Estimates for ideal, clean interfaces

* Fd-3m LaMg2(100) on I-42m Cu2HgGeS4(001): estimated r2SCAN+rVV10 (remark: this method failed a lab check: work of separation) separation work 2.3 J/m^2